Estimated by a model fitted to DFT

ML-estimated r2SCAN+rVV10 predicts that Fe (110) on MgF2 (110) (rutile structure) (remark: this method failed a lab check: a work of adhesion's change between two substrates) has a W_sep of 0.98 J/m2.

ML-estimated r2SCAN+rVV10 predicts that cubic ScN (100) on SiO2 (001) (P41212) has a W_sep of 1.9 J/m2.

ML-estimated r2SCAN+rVV10 predicts that CuPd (110) on W2C (101) (ζ-Fe2N structure) (remark: this method has passed no lab check, and failed one on pairs that react) has a W_sep of 3.73 J/m2.

ML-estimated r2SCAN+rVV10 gives cubic LaSb (100) on GaSe (0001) (P-6m2) (remark: this method failed a lab check: work of separation) a W_sep of 0.31 J/m2.

ML-estimated r2SCAN+rVV10 predicts that cubic LaPd3 (100) on orthorhombic Ir2Si (001) has a W_sep of 3.32 J/m2.

ML-estimated r2SCAN+rVV10 gives orthorhombic MgGeN2 (010) on monoclinic YTaO4 (001) a W_sep of 2.47 J/m2.

ML-estimated r2SCAN+rVV10 gives hexagonal ZrNi3 (10-11) on cubic Mg2Sn (110) (remark: this method failed a lab check: work of separation) a W_sep of 2.82 J/m2.

ML-estimated r2SCAN+rVV10 predicts that hexagonal ThIr5 (10-10) on trigonal TiS2 (0001) (remark: this method failed a lab check: work of separation) has a W_sep of 2.36 J/m2.

ML-estimated r2SCAN+rVV10 gives cubic Ir (100) on tetragonal Sr2Nb5O9 (001) a W_sep of 2.58 J/m2.

ML-estimated r2SCAN+rVV10 gives cubic PrHg (111) on rhombohedral RbSmO2 (0001) (remark: this method failed a lab check: work of separation) a W_sep of 0.36 J/m2.

ML-estimated r2SCAN+rVV10 predicts that NiAl (110) on PtSi (111) (MnP structure) (remark: this method has passed no lab check, and failed one on pairs that react) has a W_sep of 2.84 J/m2.

ML-estimated r2SCAN+rVV10 gives cubic ZrRu (110) on cubic OsSi (110) (remark: this method failed a lab check: work of separation) a W_sep of 4.88 J/m2.

ML-estimated r2SCAN+rVV10 gives P42/mnm RuO2(100) on R-3m TlBiTe2(0001) (remark: this method failed a lab check: work of separation) a W_sep of 0.75 J/m2.

ML-estimated r2SCAN+rVV10 predicts that Pm-3m MgPd(100) on Pnma FeB(110) has a W_sep of 2.99 J/m2.

ML-estimated r2SCAN+rVV10 gives hexagonal NbN (10-10) on cubic Fe3O4 (110) a W_sep of 1.87 J/m2.

ML-estimated r2SCAN+rVV10 gives tetragonal Ti5Te4 (110) on cubic ErMg (110) a W_sep of 1.54 J/m2.